A fitted model's guesses for possibly hypothetical materials (not simulated directly)

Q: What does ML-r²SCAN give for Na-doped Ti at 700 K?
A: The GB segregation free energy is -0.26 eV.

Q: What does ML-HSE06 give for Ba7Tm6Ga2O19 (P63/mmc)?
A: The high-frequency dielectric constant is 3.60.

Q: What does ML-r2SCAN+rVV10 with HSE06 band edges give for the InGaAs2 (100) [zincblende (110)]/MgAl2C2 (10-11) heterojunction?
A: The valence band offset of InGaAs2 with respect to MgAl2C2 is 0.02 eV.

Task: estimate the ML-r2SCAN+U result for YCu3Co4O12 (Im-3) (at 300 K).
Answer: κ_lat without phonon-isotope scattering 18.8 W/(m K)

Task: estimate the ML-r2SCAN+rVV10 with HSE06 band edges result for Fddd RuGa2(111) on F-43m DyNiSb(110) (remark: 4f levels left out).
Answer: valence band offset of RuGa2 with respect to DyNiSb 0.50 eV

Task: estimate the ML-r2SCAN+rVV10 result for amorphous Si-K-O (cation ratio Si:K = 85:15) (remark: a learned potential made the glass).
Answer: Young's modulus of elasticity 52.7 GPa

Q: What does ML-r²SCAN give for amorphous Mo-C (37 at.% C, balance Mo) (remark: a learned potential made the glass)?
A: The formation energy is 0.17 eV per atom.

Q: What does an ML model of a dielectric-dependent hybrid+SOC give for Sr0.5Ca0.5TiO3/Ca0.5Pb0.5SnO3 on LSAT(001) (remark: this method failed a lab check)?
A: The valence band offset of Sr0.5Ca0.5TiO3 with respect to Ca0.5Pb0.5SnO3 is -0.79 eV.

Q: What does ML-r2SCAN with HSE06's shift give for amorphous zirconium aluminum tellurium oxide (Zr0.58Al0.37Te0.05O1.815) (remark: a learned potential made the glass; this method failed a lab check)?
A: The predicted optical band gap (Tauc) is 4.95 eV.

Task: estimate the ML-r²SCAN result for Ti2VGa2 (P4/mbm).
Answer: plasma frequency 1.74 eV

Task: estimate the ML-r2SCAN+rVV10 with HSE06 band edges result for N replacing S in ThS3 (P21/m) (at the allowed chemical potentials that minimize its formation energy) (remark: further charges may be stable).
Answer: formation energy ΔE_f with the Fermi level at the center of the bandgap 2.65 eV

Q: What does ML-r²SCAN give for KTmO2 (R-3m)?
A: The electron band mass is 0.63 m0.

Task: estimate the ML-r2SCAN+rVV10 on a learned potential's paths result for interstitial S diffusion in SrHgSiS4 (Pnn2) (path: the easiest).
Answer: activation barrier for hopping 0.52 eV

Task: estimate the ML-r²SCAN result for the AuZn–GaAs (001) interface.
Answer: interfacial energy γ 0.74 J/m^2

Task: estimate the ML-HSE06+SOC result for In0.5625Ga0.4375As/InAs0.3125P0.6875 on InAs(110) (remark: this method failed a lab check).
Answer: conduction band offset of InAs0.3125P0.6875 with respect to In0.5625Ga0.4375As 0.28 eV

Q: What does ML-r2SCAN+rVV10 with HSE06 band edges give for interstitial Se in Ca2Y4Hf2BSe13 (P1) (remark: further charges may be stable)?
A: The (+/0) defect level above the top of the valence band is 0.38 eV.

Task: estimate the ML-r2SCAN+U result for NaCu7Nb16O48 (P-1).
Answer: bulk modulus B 152 GPa

Task: estimate the ML-r²SCAN result for the CoSi–GaP (001) interface.
Answer: interfacial energy γ 1.81 J/m^2

Q: What does an ML model of the study of a defect (r2SCAN, against HSE06's band edges) give for H at an interstitial site in Li4TiSe4 (I-42m) (remark: further charges may be stable)?
A: The defect formation energy (DFE) with E_F at the center of the band gap, under defect-favoring growth conditions is 1.79 eV.

Task: estimate the ML-r2SCAN+rVV10 result for Hf (0001) grown on CuAlSe2 (110) (remark: this method failed a lab check).
Answer: ideal work of separation 2.31 J/m^2

Task: estimate the ML-r²SCAN result for Ba(H2VO4)2 (Pccn).
Answer: shear modulus of elasticity 17.7 GPa

Q: What does ML-HSE06+SOC give for a Si1−xGex (x = 0.78125)/ZnxMg1−xS (x = 0.25) heterostructure, (001) orientation, at the in-plane lattice constant of GaAs (remark: this method failed a lab check)?
A: The conduction band offset of Zn0.25Mg0.75S with respect to Si0.21875Ge0.78125 is 0.29 eV.

Q: What does ML-r2SCAN, quasi-harmonic to first order give for PdTa2C3 (P-3m1)?
A: The r²SCAN orientation-averaged coefficient of linear thermal expansion at room temperature is 7.6 ppm/K.

Q: What does ML-RPBE give for Sr8In2Ga(001) (C2/m)?
A: The adsorption energy of atomic nitrogen at the GGA-RPBE level is -0.69 eV.

Task: estimate the ML-r²SCAN result for WFe6Ga2(0001) (P-31m).
Answer: electron work function 4.51 eV

Q: What does ML-DD-RSH-CAM give for Li replacing Sr in Sr2GaGeN (P21/m) (remark: further charges may be stable)?
A: The (0/−) defect level above the top of the valence band is 0.00 eV.

Q: What does ML-r²SCAN give for VNi3 on Si(110)?
A: The interfacial energy γ is -0.15 J/m^2.

Task: estimate the ML-HSE06 result for Br replacing S in platinum(IV) sulfide (R-3m) (remark: further charges may be stable).
Answer: (+/0) defect level above the top of the valence band 1.32 eV

Task: estimate the ML-r²SCAN result for Y2Rh6B(311) (Fm-3m).
Answer: electron work function 3.96 eV

Q: What does ML-r2SCAN+rVV10 give for amorphous scandium boron aluminum tungsten oxide (Sc0.7B0.12Al0.1W0.08O1.62) (remark: a learned potential made the glass)?
A: The density (d) is 4.05 g/cc.

Task: estimate the ML-r2SCAN with hybrid band edges result for the a-Y0.7Si0.3O1.41N0.16/4H-SiC interface (remark: a learned potential made the glass; this method failed a lab check).
Answer: conduction band offset (Y0.7Si0.3O1.41N0.16 minus 4H-SiC) 0.93 eV

Q: What does ML-r2SCAN with HSE06 band edges give for Fe replacing Cu in Cu2CdGeSe3S (Cm) (at the allowed chemical potentials that minimize its formation energy) (remark: further charges may be stable)?
A: The formation energy ΔE_f with the Fermi level at the center of the bandgap is 0.52 eV.